At the ML-r2SCAN+rVV10 level, Fd-3m Bi2Ir2O7(100) on Fm-3m BaTe(100) (remark: this method failed a lab check) shows a work of separation per unit area of 1.06 J m-2. According to ML-r2SCAN+rVV10, rhombohedral NaInS₂ (101̄4) with a cubic NiMnSb (100) overlayer (remark: this method failed a lab check) has a work of separation per unit area of 1.48 J m-2.